Rough figures, taken from calculations and perturbed at random

Crystal	Space group	System	Method	Remark	Result
bcc Ta	-	In–vacancy pair moving on the Ta sublattice	approximate r2SCAN	-	migration barrier in all three dimensions 1.28 eV
monoclinic ordered Hf₀.₅Zr₀.₅O₂	Pc, monoclinic	C-for-O substitution (CO), ordered alloy phase	approximate HSE06	-	(2+/3+) defect level above the top of the valence band 2.09 eV
monoclinic HfO2	P21/c	N on O's site next to S on O's site	approximate HSE06	the host may rearrange around N_O–S_O(+3); a level of N_O–S_O may be missing	binding energy of the complex (N(O)• + S(O)•• -> (N(O)-S(O))•••, energy cost of separating the pair) 2.17 eV
beta-Ga₂O₃	C2/m, monoclinic	C–Li complex (C(O)–Liᵢ)	approximate HSE06	-	(−/+) defect level above the top of the valence band 3.74 eV
wurtzite GaN	-	Sc–Zn complex (ScGa–ZnGa)	approximate HSE06	-	binding energy of the complex (neutral pair from neutral constituents, energy cost of separating the pair) -0.29 eV
bixbyite In₂O₃	Ia-3, cubic	vacancy–F complex (V(In)–Fᵢ)	approximate HSE06	v_In–F_i(0) can rearrange into a lower defect; the host may rearrange around v_In–F_i(0); v_In–F_i(-2) can rearrange into a lower defect; the host may rearrange around v_In–F_i(-2); v_In–F_i can rearrange into a lower defect	(2−/0) defect level above the top of the valence band 2.15 eV
wurtzite AlN	P63mc	C on N's site next to Y on Al's site	approximate HSE06	C_N–Y_Al(+4) may not be converged	(3+/4+) defect level above the top of the valence band 0.72 eV
h-BN	P6₃/mmc, hexagonal	Be–H complex (Be(B)–Hᵢ)	approximate HSE06	-	binding energy of the complex (Be(B)′ + Hᵢ′ -> (Be(B)-Hᵢ)′′, energy cost of separating the pair) -0.65 eV